Surrogate-model predictions

Within ML-predicted HSE06, a single Al atom replacing Si in the first coordination shell of Si at a site normally held by O in α-quartz SiO2 (remark: shallow levels aren't counted) is found to have a 0/-1 ionization level above the VBM of 4.43 eV.
Within ML-HSE06, a nearest-neighbor pair of a Ni interstitial and Sn on the Hf site in monoclinic HfO2 is found to have a reaction energy gain for Sn_Hf(0) + Ni_i(+2) → Sn_Hf–Ni_i(+2) of 0.18 eV.